Rough figures, taken from calculations and perturbed at random

{"formula": "ZrO2", "sg": "P21/c", "case": "Ge migration by the interstitial mechanism, monoclinic, charge +4", "xc": "approximate DFT-r2SCAN", "migration barrier in the (1 0 0) plane [eV]": 2.84}